Machine-learning estimates, not calculations

{"compound": "diamond (C)", "system": "Hf-on-C substitution as a nearest neighbour of substitutional S on the C site", "method": "ML-estimated HSE06", "remark": "shallow levels aren't counted", "location of ε(+2/+1) above the valence band edge [eV]": 2.4}
{"compound": "diamond cubic Si", "space_group": "Fd-3m", "system": "complex of magnesium replacing a silicon atom and oxygen replacing a silicon atom", "method": "ML-HSE06", "remark": "shallow levels aren't counted", "ε(0/-1) − E_V [eV]": 1.04}
{"compound": "4H-SiC", "space_group": "P63mc", "system": "copper interstitial beside chlorine on the carbon site", "method": "ML-HSE06", "remark": "shallow levels aren't counted", "ε(+4/+2) − E_V [eV]": 0.87}
{"compound": "Hf0.5Zr0.5O2 in hafnia's polar orthorhombic form, with Hf and Zr in alternate (001) planes", "system": "Fe on Hf's site next to O on Zr's site", "method": "ML-predicted HSE06", "remark": "shallow levels aren't counted", "ε(-2/-3) referenced to the valence band edge [eV]": 3.35}
{"compound": "zinc-blende ZnSe", "system": "Li_Zn-Zr_Zn complex", "method": "ML-estimated HSE06", "remark": "shallow levels aren't counted", "+1/0 level, VBM-referenced [eV]": 2.19}
{"compound": "HfO2", "space_group": "Pca21", "system": "Li interstitial and one Mn atom in place of a host Hf atom on neighbouring sites", "method": "ML-estimated HSE06", "remark": "shallow levels aren't counted", "+3/+2 thermodynamic level (from VBM) [eV]": 0.52}
{"compound": "hexagonal La2O3", "space_group": "P-3m1", "system": "Cd_La-N_O complex", "method": "ML-estimated HSE06", "remark": "shallow levels aren't counted", "position of the +2/+1 level above the VBM [eV]": 2.04}
{"compound": "MgO", "space_group": "Fm-3m", "system": "nearest-neighbour pair of a vacancy on the O sublattice and the Sn-on-Mg substitution", "method": "ML-estimated HSE06", "remark": "shallow levels aren't counted", "ε(+4/+3) referenced to the valence band edge [eV]": 1.34}
{"compound": "w-AlN", "system": "Ti replacing an Al atom next to a Cl_i interstitial", "method": "ML-HSE06", "remark": "shallow levels aren't counted", "location of ε(+1/0) above the valence band edge [eV]": 2.53}
{"compound": "monoclinic ZrO2", "space_group": "P21/c", "system": "P occupying one O site in the first coordination shell of W on the Zr sublattice", "method": "ML-predicted HSE06", "remark": "shallow levels aren't counted", "(+5/+1) level measured from the valence band maximum [eV]": 1.99}
{"compound": "h-BN", "space_group": "P63/mmc", "system": "F_N-Sc_B complex", "method": "ML-HSE06", "remark": "shallow levels aren't counted", "ε(-1/-2) referenced to the valence band edge [eV]": 5.05}
{"compound": "zinc-blende InP", "space_group": "F-43m", "system": "Sc occupying one In site directly beside an empty In lattice site", "method": "ML-HSE06", "remark": "shallow levels aren't counted", "-1/-2 level, VBM-referenced [eV]": 0.69}
{"compound": "hexagonal GaN", "system": "F atom occupying a N site paired with a N atom at an interstitial site", "method": "ML-estimated HSE06", "remark": "shallow levels aren't counted", "thermodynamic +1/-1 level above the valence band [eV]": 3.08}
{"compound": "beta-Si3N4", "system": "In on Si's site next to interstitial C", "method": "estimated HSE06", "remark": "shallow levels aren't counted", "+1/0 level, VBM-referenced [eV]": 1.65}
{"compound": "β-Ga2O3", "system": "substitutional Sn on the Ga site immediately neighbouring a single C interstitial", "method": "ML-predicted HSE06", "remark": "shallow levels aren't counted", "+3/+2 level relative to the VBM [eV]": 2.06}
{"compound": "quartz-type GeO2", "system": "complex of P replacing a Ge atom and Zr at a Ge site", "method": "ML-predicted HSE06", "remark": "shallow levels aren't counted", "ε(+1/-1) − E_V [eV]": 4.97}
{"compound": "anatase TiO2", "system": "one H atom in an interstitial position with the Si_O substitutional defect as its nearest neighbour", "method": "ML-estimated HSE06", "remark": "shallow levels aren't counted", "+1/-1 charge-state transition energy above the VBM [eV]": 3.13}
{"compound": "theta-Al2O3", "space_group": "C2/m", "system": "I on O's site next to Se on O's site", "method": "ML-predicted HSE06", "remark": "shallow levels aren't counted", "ε(+2/+1) referenced to the valence band edge [eV]": 1.22}
{"compound": "α-quartz SiO2", "system": "single Fe atom replacing Si with a single C atom replacing O as its nearest neighbour", "method": "ML-estimated HSE06", "remark": "shallow levels aren't counted", "ε(+2/+1) referenced to the valence band edge [eV]": 1.12}
{"compound": "sinoite (Si2N2O)", "system": "substitutional Sb on the Si site as a nearest neighbour of Zn at a site normally held by Si", "method": "surrogate HSE06", "remark": "shallow levels aren't counted", "-1/-3 ionization level above the VBM [eV]": 5.2}
{"compound": "InGaZnO4", "space_group": "P2/m", "system": "one La atom in place of a host Ga atom as a nearest neighbour of Sc substituting for Ga, an ordered alloy", "method": "ML-estimated HSE06", "remark": "shallow levels aren't counted", "E(+2/+1) − E_VBM [eV]": 0.06}
{"compound": "zinc-blende CdTe", "system": "Y substituting for Cd as a nearest neighbour of substitutional Ge on the Cd site", "method": "ML-estimated HSE06", "remark": "shallow levels aren't counted", "+3/+1 level relative to the VBM [eV]": 0.55}
{"compound": "germanium", "system": "As at a site normally held by Ge and Te on the Ge sublattice side by side", "method": "ML-HSE06", "remark": "shallow levels aren't counted", "E(+2/+1) − E_VBM [eV]": 0.21}
{"compound": "cubic Sc2O3", "space_group": "Ia-3", "system": "Ga on O's site next to Zr on Sc's site", "method": "ML-predicted HSE06", "remark": "shallow levels aren't counted", "ε(+2/+1) above the valence band maximum [eV]": 2.75}